A fitted model's guesses for materials that may not exist (not first-principles results):

amorphous Ga39Zn30Ge21Si10 oxide / ML-r2SCAN with HSE06's shift (remark: a learned potential made the glass; this method failed a lab check) / estimated Tauc gap: 3.46 eV
amorphous Si73Ba14Lu13 oxynitride with 48% N / ML-r2SCAN with HSE06's shift (remark: a learned potential made the glass; this method failed a lab check) / estimated Tauc gap: 4.66 eV
a-(TiO₂)₀.₅₈(SiO₂)₀.₂₈₄(B₂O₃)₀.₁₃₆ / ML-r2SCAN with HSE06's shift (remark: a learned potential made the glass; this method failed a lab check) / estimated Tauc gap: 4.38 eV
amorphous Ge19As22Te59 / ML-r2SCAN with HSE06's shift (remark: a learned potential made the glass; this method failed a lab check) / estimated Tauc gap: 0.66 eV
amorphous La46Si43Al11 oxynitride with 31% N / ML-r2SCAN with HSE06's shift (remark: a learned potential made the glass; this method failed a lab check) / estimated Tauc gap: 4.26 eV
a-(TiO₂)₀.₆₀₆(Nb₂O₅)₀.₂₁₂(PbO)₀.₁₃₃(ZrO₂)₀.₀₄₈ / ML-r2SCAN with HSE06's shift (remark: a learned potential made the glass; this method failed a lab check) / estimated Tauc gap: 3.94 eV
amorphous Al49Si33B18 oxynitride with 44% N / ML-r2SCAN with HSE06's shift (remark: a learned potential made the glass; this method failed a lab check) / estimated Tauc gap: 5.08 eV
amorphous Ti63Sb24Nb13 oxide / ML-r2SCAN with HSE06's shift (remark: a learned potential made the glass; this method failed a lab check) / estimated Tauc gap: 3.96 eV
amorphous Zr68Si32 oxide / ML-r2SCAN with HSE06's shift (remark: a learned potential made the glass; this method failed a lab check) / estimated Tauc gap: 5.34 eV
amorphous Ge11P49Te35S5 / ML-r2SCAN with HSE06's shift (remark: a learned potential made the glass; this method failed a lab check) / estimated Tauc gap: 0.65 eV
a-(La₂O₃)₀.₆₇₆(Ta₂O₅)₀.₂₂₉(SrO)₀.₀₉₅ / ML-r2SCAN with HSE06's shift (remark: a learned potential made the glass; this method failed a lab check) / estimated Tauc gap: 5.09 eV
a-Si₀.₇₆P₀.₂₄O₁.₂₁₉N₀.₆₀₁ / ML-r2SCAN with HSE06's shift (remark: a learned potential made the glass; this method failed a lab check) / estimated Tauc gap: 5.56 eV
amorphous Ge56Sb10Sn7Te27 / ML-r2SCAN with HSE06's shift (remark: a learned potential made the glass; this method failed a lab check) / estimated Tauc gap: 0.27 eV
a-(SiO₂)₀.₉₆₄(P₂O₅)₀.₀₃₆ / ML-r2SCAN with HSE06's shift (remark: a learned potential made the glass; this method failed a lab check) / estimated Tauc gap: 8.03 eV
a-Lu₇As₂₅Se₆₈ / ML-r2SCAN with HSE06's shift (remark: a learned potential made the glass; this method failed a lab check) / estimated Tauc gap: 1.59 eV
amorphous As24Ge11P65 / ML-r2SCAN with HSE06's shift (remark: a learned potential made the glass; this method failed a lab check) / estimated Tauc gap: 1.33 eV
a-(Ta₂O₅)₀.₈₁(Al₂O₃)₀.₁₅(B₂O₃)₀.₀₄ / ML-r2SCAN with HSE06's shift (remark: a learned potential made the glass; this method failed a lab check) / estimated Tauc gap: 4.74 eV
a-(SiO₂)₀.₇₀₁(Li₂O)₀.₁₇₅(B₂O₃)₀.₁₂₃ / ML-r2SCAN with HSE06's shift (remark: a learned potential made the glass; this method failed a lab check) / estimated Tauc gap: 7.17 eV
a-(B₂O₃)₀.₃₄₂(HfO₂)₀.₅₇₇(TiO₂)₀.₀₈₁ / ML-r2SCAN with HSE06's shift (remark: a learned potential made the glass; this method failed a lab check) / estimated Tauc gap: 4.56 eV
a-(Al₂O₃)₀.₅₂₇(HfO₂)₀.₄₇₃ / ML-r2SCAN with HSE06's shift (remark: a learned potential made the glass; this method failed a lab check) / estimated Tauc gap: 5.88 eV
a-(HfO₂)₀.₄₁₈(TiO₂)₀.₄₁₈(ZrO₂)₀.₁₄₃(Nb₂O₅)₀.₀₂ / ML-r2SCAN with HSE06's shift (remark: a learned potential made the glass; this method failed a lab check) / estimated Tauc gap: 4.23 eV
a-(La₂O₃)₀.₂₇₄(SiO₂)₀.₄₇₁(HfO₂)₀.₁₇₈(TiO₂)₀.₀₇₆ / ML-r2SCAN with HSE06's shift (remark: a learned potential made the glass; this method failed a lab check) / estimated Tauc gap: 4.96 eV
amorphous Mg57Ta27Si16 oxide / ML-r2SCAN with HSE06's shift (remark: a learned potential made the glass; this method failed a lab check) / estimated Tauc gap: 5.20 eV
amorphous La85Si15 oxide / ML-r2SCAN with HSE06's shift (remark: a learned potential made the glass; this method failed a lab check) / estimated Tauc gap: 5.18 eV
a-(SiO₂)₀.₆₉₃(B₂O₃)₀.₂₈₁(Al₂O₃)₀.₀₂₆ / ML-r2SCAN with HSE06's shift (remark: a learned potential made the glass; this method failed a lab check) / estimated Tauc gap: 8.07 eV
amorphous Zn62W17Ni11Sn10 oxide / ML-r2SCAN with HSE06's shift (remark: a learned potential made the glass; this method failed a lab check) / estimated Tauc gap: 3.45 eV
a-(Al₂O₃)₀.₅₇₅(SiO₂)₀.₁₈₉(TiO₂)₀.₁₅₇(SrO)₀.₀₇₉ / ML-r2SCAN with HSE06's shift (remark: a learned potential made the glass; this method failed a lab check) / estimated Tauc gap: 4.44 eV
a-Si₀.₈₆Zr₀.₁₄O₀.₂₇N₁.₁₅₃ / ML-r2SCAN with HSE06's shift (remark: a learned potential made the glass; this method failed a lab check) / estimated Tauc gap: 3.57 eV
amorphous Hf48Al37Cu15 oxide / ML-r2SCAN with HSE06's shift (remark: a learned potential made the glass; this method failed a lab check) / estimated Tauc gap: 4.55 eV
a-Ga₂₂Ge₄₃Si₂₀S₁₅ / ML-r2SCAN with HSE06's shift (remark: a learned potential made the glass; this method failed a lab check) / estimated Tauc gap: 0.84 eV
a-(SiO₂)₀.₆₉(MgO)₀.₁₇(TiO₂)₀.₁₄ / ML-r2SCAN with HSE06's shift (remark: a learned potential made the glass; this method failed a lab check) / estimated Tauc gap: 4.63 eV
glassy Zn0.44Ge0.33W0.23Ox / ML-r2SCAN with HSE06's shift (remark: a learned potential made the glass; this method failed a lab check) / estimated Tauc gap: 4.21 eV